# Neural-network predictions for possibly hypothetical materials

ML-DD-RSH-CAM run on B2O3 [Cmc21], Be on B's site (remark: further charges may be stable) finished: (0/-) charge transition level above the VBM = 2.9 eV
ML-r2SCAN, quasi-harmonic to first order run on Hf₃Sc₅Ta₆C₈N₉ [#1] finished: direction-averaged linear expansion coefficient α_L(300 K) computed with the r2SCAN functional = 6 ppm/°C